Surrogate-model predictions

With ML-HSE06, we obtain for the +1 state of vacancy-mediated F_O (V_O partner) in Sc2O3 (space group Ia-3) (bixbyite) a migration energy of 2.3 eV.
With ML-estimated r2SCAN, we obtain for vacancy-mediated Bi_Cu (V_Cu partner) in fcc Cu a diffusion barrier of 0.94 eV.
With ML-estimated r2SCAN, we obtain for In in interstitial configuration carrying total charge +3 in HfO2 (space group Pca21) (polar orthorhombic) a rate-limiting migration barrier of 2.06 eV.
With ML-estimated HSE06, we obtain for Hf migration by the vacancy mechanism in SiC (space group F-43m) (3C, on Si's site, paired with a vacancy of Si, charge -1) a migration barrier of 4.5 eV.
Calculations on C migration by the interstitial mechanism in ZrO2 (space group P42/nmc) (tetragonal, charge +2) with ML-r2SCAN yield a hopping barrier for long-range diffusion of 1.2 eV.
With ML-r2SCAN, we obtain for interstitial P diffusion in In2O3 (space group Ia-3) (bixbyite, charge +1) a migration energy of 1.56 eV.
Calculations on the -2 state of O_int in GaAs (zinc-blende) with ML-predicted r2SCAN yield an activation energy for migration of 1.8 eV.
Calculations on Au in interstitial configuration, q = -1 in cubic BN with ML-HSE06 yield a migration enthalpy of 2.82 eV.
With surrogate HSE06, we obtain for Cl hopping via vacancies in Y3Al5O12 (space group Ia-3d) (garnet, on O's site, paired with a vacancy of O, charge +1) a migration energy of 3.48 eV.
Calculations on interstitial Nb atoms [+1] in La2O3 (space group P-3m1) (hexagonal) with ML-predicted HSE06 yield a migration barrier of 1.62 eV.
With surrogate HSE06, we obtain for the -4 state of Sr_In with a neighbouring V_In in zinc-blende InP a migration barrier of 2.05 eV.
With ML-estimated r2SCAN, we obtain for Mo in interstitial configuration in charge state +3 in GaSb (space group F-43m) (zinc-blende) a kinetic barrier to long-range diffusion of 1.52 eV.
Calculations on the 0 state of Te_O–V_O pair in quartz-type GeO2 with ML-predicted HSE06 yield an energy barrier for diffusion (excluding formation) of 3.85 eV.
With estimated r2SCAN, we obtain for the +3 state of the Cl_O-V_O pair in MgO (rock-salt) a migration barrier of 2.28 eV.
Calculations on Nb_Ir with a neighbouring V_Ir in Ir (fcc) with ML-predicted r2SCAN yield a rate-limiting migration barrier of 2.46 eV.
With ML-r2SCAN, we obtain for Mn_int carrying total charge +3 in hafnon, HfSiO4 a migration barrier of 0.71 eV.
With estimated r2SCAN, we obtain for Ge_Zn + V_Zn complex, q = -2 in ZnO (space group P63mc) (wurtzite) a kinetic barrier to long-range diffusion of 1.27 eV.
Calculations on Zn_i in charge state 0 in α-Al2O3 with ML-r2SCAN yield a kinetic barrier to long-range diffusion of 1.46 eV.
Calculations on the -5 state of the Y_Ti-V_Ti pair in TiO2 (rutile) with ML-estimated HSE06 yield an activation energy for migration of 2.03 eV.
With surrogate r2SCAN, we obtain for diffusing Ta interstitials in charge state +2 in LaAlO3 (space group R-3c) (rhombohedral) a migration barrier of 1.83 eV.
Calculations on S_i [0] in AlAs (space group F-43m) (zinc-blende) with estimated r2SCAN yield a long-range migration barrier of 1.09 eV.
With ML-estimated r2SCAN, we obtain for Ta migration by the vacancy mechanism in GaN (space group P63mc) (wurtzite, on Ga's site, paired with a vacancy of Ga, charge -3) an activation energy for migration of 2.48 eV.
Calculations on Zn(i)(0) in Ga2O3 (space group C2/m) (β-phase) with ML-estimated HSE06 yield a rate-limiting migration barrier of 0.45 eV.
With ML-predicted r2SCAN, we obtain for Mn(i) carrying total charge +2 in AlN (space group P63mc) (wurtzite) a hopping barrier for long-range diffusion of 1.97 eV.